Predictions of a model fitted to DFT for known or invented materials.

ML-r2SCAN+rVV10 run on Ta5Ac3BCN3 (Pnma) finished: λ at the reflectance dip = 509 nm
ML-r²SCAN run on W-Cr compound W3Cr13 (Amm2) finished: λ at the reflectance dip = 459 nm